* Ba4Ta2O9 in P4/n, tetragonal: ML-r2SCAN shifted to the HSE06 gap predicted absorption onset relative to the band gap 0.29 eV
* Tl6WO6 in P-1: ML-r2SCAN shifted to the HSE06 gap predicted absorption onset relative to the band gap 0.28 eV
* K4CuIn5Se10 in Cc, monoclinic: ML-r2SCAN shifted to the HSE06 gap predicted absorption onset relative to the band gap 0.10 eV
* ThMnSi6C6N3 in I41/a: ML-r2SCAN shifted to the HSE06 gap predicted absorption onset relative to the band gap 0.33 eV
* GaAsSe3 in C2/m, monoclinic: ML-r2SCAN+rVV10 shifted to the HSE06 gap predicted absorption onset relative to the band gap 0.47 eV
* La2NiAtO8 in R3, rhombohedral: ML-r2SCAN+U shifted to the HSE06 gap predicted absorption onset relative to the band gap 0.12 eV
* N20Na16F8I4O4 in C2: ML-r2SCAN+rVV10 shifted to the HSE06 gap predicted absorption onset relative to the band gap 0.23 eV
* B30H30I2O16Tm2 in P-1, triclinic: ML-r2SCAN+rVV10 shifted to the HSE06 gap (remark: 4f levels left out) predicted absorption onset relative to the band gap 0.10 eV
* Co2Ce3O8 in C2/c: ML-r2SCAN+U shifted to the HSE06 gap predicted absorption onset relative to the band gap 0.09 eV
* In2CuTiF8 in P-1, triclinic: ML-r2SCAN+U+rVV10 shifted to the HSE06 gap predicted absorption onset relative to the band gap 0.13 eV
* CsI3O8 in Pnc2: ML-r2SCAN shifted to the HSE06 gap predicted absorption onset relative to the band gap 0.12 eV
* Mn3UBr8 in R-3m: ML-r2SCAN+U+rVV10 shifted to the HSE06 gap predicted absorption onset relative to the band gap 0.32 eV